Surrogate-model predictions for materials that may not exist (not simulated directly)

With ML-r2SCAN+rVV10, we obtain for Li and Ni on each other's sites in Li2CaNiS3 in P-43m (charge: 0) an energy required to interchange two atoms on nearby lattice sites of 0.4 eV.
With ML-r2SCAN, we obtain for Co and N on each other's sites in NH$_4$CoBr$_3$ in No. 2 (charge: 0) an energy required to interchange two atoms on nearby lattice sites of 2.9 eV.
With ML-r2SCAN, we obtain for Mo and Sn on each other's sites in Mo3Sn in C2/m (charge: 0) an energy required to interchange two atoms on nearby lattice sites of 1.7 eV.
With ML-r2SCAN, we obtain for Au and Nb on each other's sites in intermetallic NbAu$_2$ in No. 139 (charge: 0) an energy required to interchange two atoms on nearby lattice sites of 1.9 eV.
With ML-r2SCAN, we obtain for Ga and Mo on each other's sites in intermetallic GaMo$_4$Pd$_8$ in No. 216 (charge: 0) an energy required to interchange two atoms on nearby lattice sites of 0.6 eV.
Calculations on Sc and K on each other's sites in potassium scandium telluride KScTe$_2$ in No. 140 (charge: 0) with ML-r2SCAN yield an energy required to interchange two atoms on nearby lattice sites of 2.6 eV.
With ML-r2SCAN, we obtain for Te and Se on each other's sites in Sc$_6$Y$_3$Se$_2$Te in No. 12 (charge: 0) an energy required to interchange two atoms on nearby lattice sites of 0.3 eV.
Calculations on Mg and Ga on each other's sites in intermetallic Ba$_2$MgGa$_3$Al$_4$ in No. 115 (charge: 0) with ML-r2SCAN yield an energy required to interchange two atoms on nearby lattice sites of 0.2 eV.